Estimates, from a fitted model

# ML-estimated Debye temperature [kelvin]; ML-estimated modulus of rigidity [GPa]
W0.99Si0.01Se2, 231 36.9
ZrRuBi, 229 51
Sr3Al2In2, 235 22.8
Mg2FeIr4Pd4, 300 81
HfPtScVZr, 246 43.5
TlOs2O6, 289 67
NdSr3Ru4O12, 434 65
CeTiInC, 304 56